Machine-learning estimates for known or invented materials (not first-principles results)

Within ML-r²SCAN, the 4H-SiC (000-1)–HfRh3 interface is found to have an interfacial energy of 0.86 J m-2.
Within ML-HSE06 with spin–orbit coupling, the Al0.5Ga0.5As0.0625Sb0.9375/In0.0625Al0.5625Ga0.375Sb heterojunction grown on InAs(001) (remark: this method failed a lab check) is found to have a VBO (Al0.5Ga0.5As0.0625Sb0.9375 relative to In0.0625Al0.5625Ga0.375Sb) of -0.04 eV.